Learned estimates of DFT results (not calculations):

Calculations on Sr₈Mg₂Rh (space group Fmmm) with ML-r2SCAN yield a cohesive energy with spin-orbit coupling of 2.14 eV/atom.

Calculations on Sr₂FeZn₂P₃ (space group P6₃/mmc) with ML-r2SCAN yield a lowest plasma frequency of 0.28 eV.